Estimates, from a fitted model

Panel (b): ZrPdP$_3$, room-temperature ML-estimated Debye characteristic temperature 399 K.

SeCu$_2$Ge (room temperature) — ML-estimated C11: 66 gigapascals

The room-temperature ML-estimated enthalpy of formation of In$_{1.634}$Al$_{0.086}$As$_{0.26}$S$_3$ [P-3m1, No. 164] comes to -0.59 eV/atom.

CeAlZn$_2$ shows an ML-estimated Debye temperature of around 270 K.